* CsYSe2 in R-3m: ML-DFT (r2SCAN) volume 32.7 Å³/atom
* LiCsUS3 in Cmcm: ML-DFT (r2SCAN) electron density of states mass 5.9 m_e
* NiFe₃AlTa₅ in R3̄m: ML-DFT (r2SCAN) reflectance (450 nm) 53.1 %
* Nb₄US₈ in P6₃/mmc: ML-DFT (r2SCAN) lowest plasmon 20.7 eV